Rough figures, taken from calculations and perturbed at random.

The value we adopt for the approximate HSE06 E$_{bind}$ (neutral pair from neutral constituents, positive means attraction) of Hf on Ga's site next to In on Ga's site in β-Ga2O3 (C2/m) is -0.82 eV.
We consider ZnAs$_2$ (100)/Sr$_3$BiN (110), for which the approximate r2SCAN+rVV10 with HSE06 band edges valence band lineup (ZnAs$_2$ measured from Sr$_3$BiN) is -0.17 eV.
For the metastable (6-/5-) defect level above the top of the valence band for a native O interstitial next to a substitutional Ta impurity at the Hf site in hafnium zirconate (#7, an ordered alloy), the approximate HSE06 value is 5.34 eV.
Turning to the KTaO$_3$/BaSnO$_3$ heterojunction, coherently strained to (001)-oriented NdScO$_3$ (remark: this method failed a lab check: barrier for electrons), the approximate dielectric-dependent hybrid with spin–orbit coupling conduction band lineup (BaSnO$_3$ measured from KTaO$_3$) amounts to about -0.4 eV.
The approximate r²SCAN functional places the upper bound on the migration barrier in the (2 0 $\bar{1}$) plane for S$_\text{i}$ migration in β-gallia (#12, charge state 0) at 2.04 eV.
With exchange and correlation described by approximate HSE06, the 3D migration barrier for In$_\text{i}$ migration in magnesia (charge state +3) (remark: In r2SCAN a form with the displaced host atom further from the guest, or the host further rearranged, lies up to 0.9 eV below the lowest compact form) is about 1.6 eV.
For a substitutional W impurity at the In site in indium gallium zinc oxide (#10, an ordered alloy) (remark: W_In(+3) may not be converged), we find the approximate PBE0 (2+/3+) defect level above the top of the valence band to be 3.3 eV.
Next is the Zr–vacancy pair moving on the W sublattice in wolfram, where approximate r²SCAN puts the monovacancy formation energy at about 3.45 eV.
The table lists the approximate r²SCAN three-dimensional diffusion barrier (upper limit) for the F–vacancy pair moving on the O sublattice in tetragonal zirconium oxide (#137, charge state +1) (remark: At the highest saddle the closed shell isn't the lowest electronic state) as 2.3 eV.
Property: E$_{bind}$ (neutral pair from neutral constituents, positive means attraction); system: a substitutional F impurity at the O site next to a substitutional C impurity at the O site in hafnium zirconate (#7, an ordered alloy); approximate HSE06 value: 2.42 eV.
Our approximate HSE06 estimate of the (2-/0) defect level below the bottom of the conduction band for Si on Y's site next to Si on Y's site in cubic Y2O3 (Ia-3) (remark: the host may rearrange around Si_Y–Si_Y(0); the host may rearrange around Si_Y–Si_Y(-2)) is about 0.83 eV.
System: a substitutional O impurity at the C site next to a substitutional Ga impurity at the Si site in 4H-carborundum; functional: approximate r²SCAN; relative energy of the most stable configuration found at 3.61 Å separation (q = +1, closest pair set to zero): about 0.98 eV.
For sample 7 of silicon contacted by amorphous Ti$_{0.50}$Si$_{0.50}$ with the Si atom at site 3 of plane 1 (adjacent to 4 Ti and 2 Si) replaced by In, the segregation energy relative to the bulk at the approximate r2SCAN (VASP, relaxed) level of theory is -1.55 eV.
The approximate r²SCAN number for the energy barrier for migration along [0 0 1] of Ge$_\text{i}$ migration in β-trisilicon tetranitride (#176, charge state +2) is 0.11 eV.
Modelling a PbBi$_2$Te$_4$/WS$_2$ van der Waals heterostructure with approximate r2SCAN+rVV10 with HSE06 band edges, one finds that the conduction band lineup (PbBi$_2$Te$_4$ measured from WS$_2$) is about -1.56 eV.
The 3D migration barrier obtained with approximate HSE06 for Co$_\text{i}$ migration in gallium(III) phosphide (charge state 0, unpaired electrons: 1) (remark: The search reached its limit of time before it had tried every likely hop, so a lower path is likelier than usual) is 0.45 eV.
For the conduction band lineup (Ga$_2$O$_3$ measured from RbAu) of monoclinic Ga$_2$O$_3$ (100)/RbAu (110), approximate r2SCAN+rVV10 with HSE06 band edges yields about -0.09 eV.
In approximate r²SCAN, the 3D migration barrier associated with the Zn–vacancy pair moving on the Ni sublattice in nickel is 1.6 eV.
